Task: estimate the ML-r²SCAN+rVV10 result for an isolated Sn solute atom in Bi (space group R3̄m, No. 166).
Answer: heat of solution from its element 0.24 eV